Properties predicted by machine learning for known or invented materials (not first-principles results).

Crystal, Space group, Functional, Intraband plasma frequency [eV]
AlB2La2Rh5, #127, ML-r2SCAN meta-GGA, 3.03
Ba8Cu16In7LuSe32, #10, ML-r2SCAN+rVV10, 1.17